Surrogate-model predictions

Task: estimate the ML-predicted r2SCAN+rVV10 result for the Fe₄N(110)/α-W(100) interface.
Answer: work of interfacial separation 5.15 J/m2

Q: What does ML-predicted r2SCAN+rVV10 give for the TaAs(001)/TlBr(100) interface (remark: this method failed a lab check: work of separation)?
A: The work of interfacial separation is 0.32 J/m2.

Q: What does ML-predicted r2SCAN+rVV10 give for Fm-3m ScSe(100) on Pnma Ru2Si(100)?
A: The work of interfacial separation is 3.13 J/m2.

Task: estimate the ML-predicted r2SCAN+rVV10 result for the Ta₂C(0001)/NdMg₂(111) interface.
Answer: work of interfacial separation 3.05 J/m2

Task: estimate the ML-predicted r2SCAN+rVV10 result for the FePt(100)/BaO(100) interface (remark: this method failed a lab check: work of separation).
Answer: work of interfacial separation 0.99 J/m2

Q: What does ML-predicted r2SCAN+rVV10 give for I4/mmm HfH2(112) on Pbcn W2C(010)?
A: The work of interfacial separation is 3.79 J/m2.

Q: What does ML-predicted r2SCAN+rVV10 give for I4/mmm Rb2CaH4(001) on F-43m InAs(100)?
A: The work of interfacial separation is 0.54 J/m2.

Q: What does ML-predicted r2SCAN+rVV10 give for the NdPt₂(110)/OsSi(110) interface (remark: this method failed a lab check: work of separation)?
A: The work of interfacial separation is 3.58 J/m2.

Q: What does ML-predicted r2SCAN+rVV10 give for P42/mnm CoGa3(111) on Pm-3m TmTl(111)?
A: The work of interfacial separation is 2.46 J/m2.

Q: What does ML-predicted r2SCAN+rVV10 give for Cmcm Ta3N5(001) on Pnnm OsP2(010)?
A: The work of interfacial separation is 1.87 J/m2.

Task: estimate the ML-predicted r2SCAN+rVV10 result for the NdMg₂(111)/ZnSiO₃(100) interface (remark: this method failed a lab check: work of separation).
Answer: work of interfacial separation 2.51 J/m2

Q: What does ML-predicted r2SCAN+rVV10 give for Pm-3m VTc(110) on Pbcn Mo2C(010)?
A: The work of interfacial separation is 5.05 J/m2.

Q: What does ML-predicted r2SCAN+rVV10 give for the Fe₄N(110)/Te(101̄0) interface (remark: this method failed a lab check: work of separation)?
A: The work of interfacial separation is 2.63 J/m2.

Task: estimate the ML-predicted r2SCAN+rVV10 result for Pnma Sr3SiO(100) on R3m InSe(0001).
Answer: work of interfacial separation 0.75 J/m2

Q: What does ML-predicted r2SCAN+rVV10 give for the Mo₂C(010)/Hf₂Ge(112) interface?
A: The work of interfacial separation is 5.04 J/m2.

Q: What does ML-predicted r2SCAN+rVV10 give for P6222 NbSi2(10-11) on Fm-3m K2S(111) (remark: this method failed a lab check: work of separation)?
A: The work of interfacial separation is 0.58 J/m2.

Task: estimate the ML-predicted r2SCAN+rVV10 result for the V₃Sb(110)/Ba₂ZnBi₂(010) interface (remark: this method failed a lab check: work of separation).
Answer: work of interfacial separation 1.71 J/m2

Task: estimate the ML-predicted r2SCAN+rVV10 result for the ScPt₃(100)/TlCl(110) interface (remark: this method failed a lab check: work of separation).
Answer: work of interfacial separation 1.12 J/m2

Q: What does ML-predicted r2SCAN+rVV10 give for the NiMnSb(110)/PaIr₃(111) interface?
A: The work of interfacial separation is 3.31 J/m2.

Task: estimate the ML-predicted r2SCAN+rVV10 result for the PrMg₂(110)/YNi₂(110) interface.
Answer: work of interfacial separation 2.86 J/m2

Q: What does ML-predicted r2SCAN+rVV10 give for the VRh₃(100)/SrAl₄O₇(110) interface (remark: this method failed a lab check: work of separation)?
A: The work of interfacial separation is 2.13 J/m2.

Task: estimate the ML-predicted r2SCAN+rVV10 result for the Cr(110)/TiSe(101̄0) interface.
Answer: work of interfacial separation 2.34 J/m2

Q: What does ML-predicted r2SCAN+rVV10 give for Pnma Ir3Si4(100) on Fm-3m NaCl(100) (remark: this method failed a lab check: work of separation)?
A: The work of interfacial separation is 0.35 J/m2.

Q: What does ML-predicted r2SCAN+rVV10 give for the Al(100)/Ar(100) interface (remark: this method failed a lab check: work of separation)?
A: The work of interfacial separation is 0.16 J/m2.

Task: estimate the ML-predicted r2SCAN+rVV10 result for the Mo₅Si₃(110)/Bi₁₂SiO₂₀(100) interface (remark: this method failed a lab check: work of separation).
Answer: work of interfacial separation 2.21 J/m2

Task: estimate the ML-predicted r2SCAN+rVV10 result for P3121 BeF2(10-10) on R-3c IrF3(10-11).
Answer: work of interfacial separation 1.39 J/m2

Task: estimate the ML-predicted r2SCAN+rVV10 result for the Nb₅Si₃(100)/MgSiN₂(010) interface (remark: this method failed a lab check: work of separation).
Answer: work of interfacial separation 2.51 J/m2

Task: estimate the ML-predicted r2SCAN+rVV10 result for the HoTl(100)/GaP(110) interface (remark: this method failed a lab check: work of separation).
Answer: work of interfacial separation 2.28 J/m2

Task: estimate the ML-predicted r2SCAN+rVV10 result for Fm-3m Pb(100) on Im-3m V(100).
Answer: work of interfacial separation 2.16 J/m2

Task: estimate the ML-predicted r2SCAN+rVV10 result for the Pt₂Si(112)/NiAl(110) interface.
Answer: work of interfacial separation 3.49 J/m2

Task: estimate the ML-predicted r2SCAN+rVV10 result for the Co₂Si(001)/ThSe(100) interface.
Answer: work of interfacial separation 2.66 J/m2

Task: estimate the ML-predicted r2SCAN+rVV10 result for the Zr₂Se(100)/HgPo(110) interface.
Answer: work of interfacial separation 1.85 J/m2